Approximate values: calculated results with some random noise added.

For the Be_Ga–Mg_Ga complex in β-Ga2O3 (No. 12) (remark: the host may rearrange around Be_Ga–Mg_Ga(+1)), the binding energy (positive if they attract) (Be_Ga(+1) + Mg_Ga(0) → Be_Ga–Mg_Ga(+1)) at the approximate PBE0 level of theory is about 0.77 eV.
For reference, the approximate DFT-HSE06 transition level above valence band (-2/-3) for the C_Si–V_Si complex in 4H-SiC (No. 186) (remark: C_Si–v_Si can rearrange into a lower defect) is 2.31 eV.
[approximate DFT-r2SCAN] The energy relative to the main interface site (in place of Si, in the sixth atomic layer of Si) for the Ge/Si(111) heterojunction with Sn on an interfacial Ge or Si site (1.95×10¹⁴/cm²) is 0.04 eV.
The approximate DFT-HSE06 data give the metastable transition level below conduction band (-2/-3) for the Al_Hf–Si_Hf complex in HfO2 (No. 29) as about 1.44 eV.
Approximate r²SCAN with HSE06 band edges predicts the hole barrier for a Na contact to ZnO(0001) (remark: this method failed its lab check) to be about 3.0 eV.
Approximate DFT-r2SCAN | the Bi_Si–P_Si complex in Si | transition level above valence band (+2/+1) | about 0.9 eV
Property: partition energy (inside Al0.25Ga0.75As less inside GaAs); system: the Al0.25Ga0.75As/GaAs(001) heterojunction with an interfacial O_As defect (1.56×10¹⁴/cm²); approximate DFT-HSE06 value: about -0.50 eV.
[approximate r²SCAN+rVV10 with HSE06 band edges] The valence offset (film less substrate) for SiS2(110)/SnSe2(0001) is 0.0 eV.
With the approximate r²SCAN+rVV10 with HSE06 band edges functional, the conduction offset (film less substrate) for P31c Si3N4(10-10) on P-4m2 HgCdTe2(100) [zincblende (110)] works out to about 4.09 eV.
The short answer is that the approximate r²SCAN with HSE06 band edges electron barrier for a Ho contact to SiGe(110) (remark: 4f levels left out) is 0.72 eV.
According to approximate DFT-r2SCAN, the segregation energy (from the interior of In0.5Ga0.5P) for Cd in place of Al, Ga or In at the interface of In0.5Al0.5P on In0.5Ga0.5P(001) (0.78×10¹⁴ per cm²) equals about 0.02 eV.
For the Ge_Si–C_i complex in Si, the binding energy (positive if they attract) (Ge_Si(0) + C_i(-1) → Ge_Si–C_i(-1)) expected from approximate DFT-r2SCAN is 0.60 eV.
For reference, the approximate DFT-HSE06 segregation energy (from the interior of GaN) for the In0.25Ga0.75N/GaN(0001) heterojunction with an interfacial O_N defect (2.85×10¹⁴/cm²) is -0.45 eV.
The approximate r²SCAN with hybrid band edges functional places the hole barrier for a Ta0.7Lu0.3O2.2/4H-SiC stack (remark: a learned potential made the glass) at about 1.9 eV.
Within approximate DFT-HSE06, the binding energy (positive if they attract) (Fermi level at mid-gap) for O on S's site next to Re on W's site in 2H-WS2 (P63/mmc) (remark: the donor level of Re_W is probably too deep) comes to -0.01 eV.
For P21/c SrNb2O6(011) on P2/c InNbO4(11-1), the valence offset (film less substrate) expected from approximate r²SCAN+rVV10 with HSE06 band edges is 0.3 eV.
The transition level above valence band (+1/0) obtained with approximate DFT-HSE06 for the Ga_Al–V_Al complex in θ-Al2O3 (No. 12) is 0.58 eV.
In the case of Cl migration by the interstitial mechanism in LiTaO3 (R3c, rhombohedral, charge -1) (remark: In r2SCAN another form that isn't compact lies up to 0.3 eV below the one that the barrier counts from), the migration barrier (in all three dimensions) from approximate DFT-HSE06 is about 1.2 eV.
